Approximate values from a learned model (not calculations)

ML-r2SCAN gives Sc2O2(SO3) (No. 14) a static ε_r of 11.2. ML-r2SCAN+rVV10 gives Ba at infinite dilution in Bi (No. 166) an E_sol relative to the pure solute element of -1.31 eV. ML-r2SCAN gives NbCrFeAg (P-3m1) an estimated VBM–CBM gap of 0.00 eV. an ML model of a dielectric-dependent hybrid+SOC predicts that a β-Al0.25In0.5Ga1.25O3/β-(In0.125Ga0.875)2O3 heterostructure, coherently strained to (001)-oriented β-Ga2O3 (remark: this method failed a lab check) has a barrier height for holes going from β-Al0.25In0.5Ga1.25O3 to β-In0.25Ga1.75O3 of 0.17 eV. ML-HSE06+SOC predicts that an AlGaSb (Al fraction 0.625)/AlAsSb (Sb fraction 0.75) heterostructure, coherently strained to (001)-oriented InP (remark: this method failed a lab check) has a barrier height for holes going from Al0.625Ga0.375Sb to AlAs0.25Sb0.75 of 0.40 eV. ML-r2SCAN gives crystalline IrZr/a-Al2O3, with 7 O/nm² at the interface (remark: a learned potential made the glass) a work of separation with slabs frozen at the interface geometry of 2.96 J m-2. ML-r2SCAN gives Pd at infinite dilution in bcc Ta an E_sol relative to the pure solute element of -0.74 eV. ML-HSE06 predicts that a nickel-for-oxygen substitution (Ni_O) in Na3Sr4LiO8 (No. 1) (remark: further charges may be stable) has an ε(+/0) − E_v of 1.77 eV. ML-HSE06 gives chalcopyrite AgAlTe2 an estimated VBM–CBM gap of 2.12 eV. ML-r2SCAN with HSE06 band edges gives AuZn on ZnSe(001) (remark: this method failed a lab check) a Schottky barrier to the conduction band of 1.06 eV. ML-r2SCAN predicts that Zr2TiVW4N3 (No. 156) has a K_0 of 273 GPa. ML-r2SCAN predicts that the (101) surface of YHf2FeN (Pm) has a r²SCAN ΔE_ads(H) of -1.27 eV. ML-r2SCAN predicts that AgBe3AlO5 (No. 160) has an optical permittivity ε_opt of 4.06. ML-r2SCAN+rVV10 with HSE06 band edges gives tetragonal SnO2(110)/cubic InP(111)B a barrier height for holes going from SnO2 to InP of -2.52 eV. ML-r2SCAN predicts that Sc3TaCo4 (No. 47) has a formation energy of -0.29 eV/atom. ML-r2SCAN gives Mg6V11TcO36 (No. 8) a high-frequency dielectric constant ε_∞ (r2SCAN) of 4.75. ML-r2SCAN gives SrBi4Ti4O15 (Cmc21) an effective hole mass of 4.4 m₀. ML-r2SCAN and r2SCAN+rVV10 predicts that Ni(H2PO4)(PO4)·2H2O (No. 4) has an optical permittivity ε_opt of 2.54. ML-HSE06 gives NaAg2OsCl8 (No. 10) an estimated VBM–CBM gap of 0.08 eV. ML-r2SCAN gives ZrVN2 (P63/mmc) a K_0 of 229 GPa. ML-r2SCAN+U gives the (010) surface of ZnIn2VO6 (P1) a surface energy γ of 1.14 J m-2. ML-r2SCAN predicts that CsAsO3 (No. 148) has an effective hole mass of 6.4 m₀. ML-r2SCAN+rVV10 gives melt-quenched amorphous Ta0.8Zr0.2O2.4 (remark: a learned potential made the glass) a mass density ρ_m of 7.23 g/cm^3. ML-r2SCAN with HSE06 band edges predicts that a carbon-for-oxygen substitution (C_O) in Bi2Mo3O12 (No. 14) (growth conditions most conducive to defect formation) (remark: further charges may be stable) has a defect formation energy at mid-gap of 4.19 eV. ML-r2SCAN+rVV10 gives a (01-18) slab of ZnCd3Ga2Po2S4 (No. 160) an ionization potential (IP) of 5.10 eV. ML-r2SCAN predicts that Mg14USb (No. 38) has an estimated VBM–CBM gap of 0.00 eV. ML-HSE06 predicts that a (01-15) slab of Zn3V2O8 (No. 166) (from the bulk band edges) has an ionization potential (IP) of 8.63 eV. ML-RPBE gives a (011) slab of MgNiGe (No. 62) a Cl adsorption energy (RPBE) of -1.67 eV. ML-HSE06 gives BaLaCuF6 (P1) an estimated VBM–CBM gap of 4.37 eV. ML-r2SCAN gives amorphous Si63Y15B16Al6 oxide (remark: a learned potential made the glass) a low-frequency dielectric constant of 5.67. ML-r2SCAN gives NaErSi (No. 129) a formation energy of -0.37 eV/atom. ML-r2SCAN+rVV10 with HSE06 band edges gives rhombohedral ZnPtF6(01-12)/trigonal CuScS2(11-20) a barrier height for holes going from ZnPtF6 to CuScS2 of -3.00 eV.